Surrogate-model predictions

Q: What does ML-HSE06 give for Mo on Ga's site next to S on O's site in β-Ga2O3 (C2/m) (remark: shallow levels aren't counted)?
A: The transition level ε(+5/+3) measured down from the CBM is 3.3 eV.

Task: estimate the ML-estimated HSE06 result for the (Cd_{Ga} + O_{i}) complex in α-GaN.
Answer: E_b (positive if bound) for Cd_{Ga}^{-1} + O_{i}^{-2} ⇌ (Cd_{Ga}–O_{i})^{-3} -0.78 eV